According to ML-r2SCAN meta-GGA, Si(001) covered by Hf2Ni has an interface energy of -0.25 J/m².
At the ML-r2SCAN meta-GGA level, CdTe(001) covered by Y3Ge5 shows an interface energy of -0.27 J/m².
According to ML-r2SCAN meta-GGA, InGaP2(110) covered by Cu has an interface energy of 0.97 J/m².
At the ML-r2SCAN meta-GGA level, InGaAs2(110) covered by Pt3Si shows an interface energy of 0.45 J/m².
According to ML-r2SCAN meta-GGA, β-Ga2O3(-201) covered by MgCu2 has an interface energy of -2.27 J/m².
At the ML-r2SCAN meta-GGA level, β-Ga2O3(001) covered by Ag shows an interface energy of 1.77 J/m².
According to ML-r2SCAN meta-GGA, Si(111) covered by MnCoSi has an interface energy of 2.31 J/m².
At the ML-r2SCAN meta-GGA level, Ge(110) covered by Rh2Sb shows an interface energy of -0.01 J/m².
At the ML-r2SCAN meta-GGA level, Ga2AsP(001) covered by YIr shows an interface energy of -0.30 J/m².
At the ML-r2SCAN meta-GGA level, β-Ga2O3(001) covered by V2AlC shows an interface energy of -0.70 J/m².
At the ML-r2SCAN meta-GGA level, NbPd3 on ZnSe(110) shows an interface energy of 0.98 J/m².
According to ML-r2SCAN meta-GGA, VPt3 on N-terminated diamond(110) has an interface energy of 5.01 J/m².
According to ML-r2SCAN meta-GGA, 4H-SiC(000-1) covered by Pd has an interface energy of -0.72 J/m².
At the ML-r2SCAN meta-GGA level, AlN(000-1) covered by Ba shows an interface energy of 1.53 J/m².
At the ML-r2SCAN meta-GGA level, ScSb on ZnTe(001) shows an interface energy of 0.15 J/m².
At the ML-r2SCAN meta-GGA level, 6H-SiC(000-1) covered by TiGe2 shows an interface energy of 1.64 J/m².
At the ML-r2SCAN meta-GGA level, InGaAs2(110) covered by Ti3SiC2 shows an interface energy of -0.70 J/m².
According to ML-r2SCAN meta-GGA, TiGe2 on InAlP2(110) has an interface energy of 0.91 J/m².
According to ML-r2SCAN meta-GGA, ZnSe(110) covered by VNi2Ga has an interface energy of 0.86 J/m².
At the ML-r2SCAN meta-GGA level, 6H-SiC(000-1) covered by Ti5Sn3 shows an interface energy of 1.38 J/m².
At the ML-r2SCAN meta-GGA level, F-terminated diamond(001) covered by Hf2Pd shows an interface energy of -2.14 J/m².
At the ML-r2SCAN meta-GGA level, Sc3In on Ge(001) shows an interface energy of -1.50 J/m².
According to ML-r2SCAN meta-GGA, Pd3B on CdTe(001) has an interface energy of 0.57 J/m².
At the ML-r2SCAN meta-GGA level, Ti2AlC on SiGe(110) shows an interface energy of -0.17 J/m².
According to ML-r2SCAN meta-GGA, 3C-SiC(110) covered by YZn3 has an interface energy of 1.99 J/m².
According to ML-r2SCAN meta-GGA, GaAs(001) covered by ZrVSi has an interface energy of 0.01 J/m².
At the ML-r2SCAN meta-GGA level, GaP(001) covered by Bi shows an interface energy of 0.79 J/m².
At the ML-r2SCAN meta-GGA level, BP(001) covered by Ti5Ge3 shows an interface energy of 1.13 J/m².
At the ML-r2SCAN meta-GGA level, GaSb(110) covered by RhSi shows an interface energy of 0.92 J/m².
At the ML-r2SCAN meta-GGA level, MnAs on Si(110), with segregated As shows an interface energy of 1.78 J/m².
According to ML-r2SCAN meta-GGA, Ga2AsSb(001) covered by ZrGa2 has an interface energy of 0.75 J/m².
At the ML-r2SCAN meta-GGA level, GaP(001) covered by Nb3Ge shows an interface energy of 0.25 J/m².